The ML-estimated Debye temperature of C₂CeRh₃ is 410 K.